In place of calculations or measurements, all entries below give a machine-learned model's estimate of what the named method would yield. Some random noise has been added.

Property: dopant segregation energy (positive if the dopant prefers the semiconductor interior to every interface site); system: an extra Li atom between lattice sites at the interface of NiGe (MnP type) on SiGe (100) (remark: an idealized interface); estimated r²SCAN value: -0.67 eV.
At the estimated r²SCAN level, the best-site segregation energy (interface minus semiconductor interior) for Sb substituting for Ge at the Ge (100) face beneath a layer of LaSi2 (remark: an idealized interface) is -1.3 eV.
Question: For the Mg/SiGe (110) heterointerface hosting In occupying one Si site (remark: an idealized interface), what is the interface segregation energy (referenced to the dopant inside the semiconductor, negative if the best interface site attracts it) in estimated r²SCAN? Answer: -1.0 eV.
For the Cl_i defect at the Ni3Ge/Ge (110) interface (remark: an idealized interface), estimated r²SCAN gives the segregation energy (final minus initial energy as the dopant leaves the semiconductor interior for the best interface site) as -2.7 eV.
Going by estimated r²SCAN, the dopant segregation energy (positive if the dopant prefers the semiconductor interior to every interface site) for an extra C atom between lattice sites at the interface that SiGe (100) forms with VSi2 (CrSi2 type) (remark: an idealized interface) should be -2.4 eV.
For reference, the estimated r²SCAN best-site segregation energy for the Al interstitial at the HfN/Si (110) interface (remark: an idealized interface) is -2.2 eV.
The interface segregation energy obtained with estimated r²SCAN for the Mo interstitial at the plane of contact between La (fcc) and Si (110) (remark: an idealized interface) is about -2.2 eV.
The value we adopt for the estimated r²SCAN segregation energy (negative when the best interface site is more stable than a site inside the semiconductor) of Mn at an interstitial site at the interface between Rh and Si (111) (remark: an idealized interface) is about -3.20 eV.
Estimated r²SCAN | B on the Si sublattice at the boundary between Si (100) and a film of TiCu (remark: an idealized interface) | segregation energy (negative when the best interface site is more stable than a site inside the semiconductor) | about -1.6 eV
